crystal & space group & case & theory & remark & ionization energy [eV] \\
\hline
KLuMg6S8 & P-3m1 & (0001) surface & ML-r²SCAN & - & 2.16 \\
LaTaO4 & P2/c & (010) surface & ML-r²SCAN+rVV10 & - & 7.30 \\
(110) Ge$_{3}$P$_{6}$Pd$_{3}$Sn$_{2}$ surface & I-43m, no. 217 & - & ML-r²SCAN+rVV10 & - & 5.03 \\
orthorhombic BaNiO2(010) surface & Cmcm, orthorhombic & - & ML-r²SCAN & - & 1.79 \\
(111) AcBa$_{2}$O$_{6}$Pu surface & P2$_{1}$/c, no. 14 & - & ML-r²SCAN & - & 4.26 \\
(102) Al$_{2}$As$_{4}$BeTi surface & I-42m, no. 121 & - & ML-r²SCAN & - & 5.36 \\
(10-1) Dy$_{2}$O$_{6}$Sn$_{3}$ surface & C2/m, no. 12 & - & ML-r²SCAN & 4f levels left out & 4.82 \\
ZnMn3Sc8O16 & P-4m2 & (110) surface & ML-r²SCAN+U & - & 4.51 \\
(010) O$_{10}$PbS$_{3}$ surface & Pbcn, no. 60 & - & ML-r²SCAN+rVV10 & - & 8.97 \\
Ag2GaAlTe4 & I-42m & (102) surface & ML-r²SCAN+rVV10 & - & 5.35 \\
(221) Ca$_{6}$N$_{17}$Si$_{2}$V$_{3}$Zr$_{4}$ surface & P1, no. 1 & - & ML-r²SCAN & - & 3.95 \\
(100) GeMnS$_{4}$Tl$_{2}$ surface & I-4, no. 82 & - & ML-r²SCAN & - & 5.68 \\